Learned estimates of DFT results for real and hypothetical materials.

cubic NiSeY4S8 (F-43m, #216) was studied in ML-r2SCAN meta-GGA, where its gap to the next-higher conduction band in the same spin channel equals 0.14 eV.
Within ML-r²SCAN+U+rVV10, K2V3I8 (C2/m) is found to have a gap to the next-higher conduction band in the same spin channel of 0.01 eV.
K2MnF6 (C2/m) was studied in ML-r²SCAN+U, where its gap to the next-higher conduction band in the same spin channel equals 0.07 eV.
orthorhombic Ba10Cu5WTe4O30 (Fddd, #70) was studied in ML-r2SCAN meta-GGA, where its gap to the next-higher conduction band in the same spin channel equals 0.02 eV.
Within ML-r²SCAN+U, monoclinic Y7Ni8TiOF39 (P2, #3) is found to have a gap to the next-higher conduction band in the same spin channel of 0.03 eV.
monoclinic MnAs4O12 (P21, #4) was studied in ML-r²SCAN+U, where its gap to the next-higher conduction band in the same spin channel equals 0.01 eV.
triclinic SrCuP2O7 (P-1, #2) was studied in ML-r2SCAN meta-GGA, where its gap to the next-higher conduction band in the same spin channel equals 0.02 eV.
monoclinic Ag2TlMnO4 (P2/m, #10) was studied in ML-r²SCAN+U, where its gap to the next-higher conduction band in the same spin channel equals 1.04 eV.
Within ML-r²SCAN+rVV10, trigonal Gd2GeI2 (P-3m1, #164) is found to have a gap to the next-higher conduction band in the same spin channel of 0.73 eV.
Within ML-r²SCAN+rVV10, monoclinic Cs2NpO2Se2 (C2/m, #12) is found to have a gap to the next-higher conduction band in the same spin channel of 0.04 eV.
monoclinic Tl2LiVCl6 (C2/m, #12) was studied in ML-r²SCAN+U+rVV10, where its gap to the next-higher conduction band in the same spin channel equals 1.21 eV.
monoclinic TlCrSn4Se4S6 (P21/c, #14) was studied in ML-r²SCAN+rVV10, where its gap to the next-higher conduction band in the same spin channel equals 0.05 eV.
Cs3Ba2NpSe6 (C2/m) was studied in ML-r²SCAN+rVV10, where its gap to the next-higher conduction band in the same spin channel equals 0.04 eV.
trigonal KVTeO6 (P312, #149) was studied in ML-r²SCAN+U, where its gap to the next-higher conduction band in the same spin channel equals 0.43 eV.
Within ML-r²SCAN+U, trigonal KCrW2O8 (P-3m1, #164) is found to have a gap to the next-higher conduction band in the same spin channel of 0.02 eV.
Within ML-r²SCAN+U+rVV10, triclinic Rb4Tl2Mo3I6Cl12 (P-1, #2) is found to have a gap to the next-higher conduction band in the same spin channel of 0.04 eV.
Within ML-r2SCAN meta-GGA, trigonal LaPdCrO6 (P-31c, #163) is found to have a gap to the next-higher conduction band in the same spin channel of 0.01 eV.
Within ML-r²SCAN+rVV10, monoclinic Se4H4CoN2O10As4 (P21/m, #11) is found to have a gap to the next-higher conduction band in the same spin channel of 0.03 eV.
CaCuPuSe3 (Cmcm) was studied in ML-r2SCAN meta-GGA, where its gap to the next-higher conduction band in the same spin channel equals 0.01 eV.
monoclinic NiCo2SiO4 (Cm, #8) was studied in ML-r²SCAN+U, where its gap to the next-higher conduction band in the same spin channel equals 0.58 eV.
RaMn(PO4)2 (P-3) was studied in ML-r²SCAN+U, where its gap to the next-higher conduction band in the same spin channel equals 0.02 eV.
Within ML-r2SCAN meta-GGA, cubic Na4CaPu3O12 (Im-3m, #229) is found to have a gap to the next-higher conduction band in the same spin channel of 0.07 eV.
Within ML-r²SCAN+U, monoclinic Fe7Ge2O12 (C2/c, #15) is found to have a gap to the next-higher conduction band in the same spin channel of 0.01 eV.
orthorhombic Rb2PuI6 (Ima2, #46) was studied in ML-r²SCAN+U, where its gap to the next-higher conduction band in the same spin channel equals 0.02 eV.